ML-r2SCAN gives TlCu3S2 (Pbcn) a formation energy of -0.26 eV atom⁻¹. ML-rev-vdW-DF2 predicts that Pt3Se2I6Cl4 (P1) has a formation energy of -0.27 eV atom⁻¹. ML-r2SCAN gives Ca11TaC24 (Pm) a formation energy of -0.12 eV atom⁻¹. ML-r2SCAN gives Mg4NiPt5 (P4/mmm) a formation energy of -0.72 eV atom⁻¹.